Estimated by a model fitted to DFT

Task: estimate the ML-estimated hybrid DFT (HSE06) result for C on O's site next to Cd on Hf's site in monoclinic HfO2 (P21/c) (remark: shallow levels aren't counted).
Answer: E(3-/4-) - E_VBM 3.81 eV

Task: estimate the ML-predicted hybrid DFT (HSE06) result for Be on Zr's site next to interstitial K in monoclinic ZrO2 (P21/c) (remark: shallow levels aren't counted).
Answer: E(2+/1+) - E_VBM 0.54 eV

Task: estimate the surrogate DFT (r2SCAN) result for As_i diffusion in θ-aluminium oxide (C2/m) (+3 charge state).
Answer: migration barrier 1.12 eV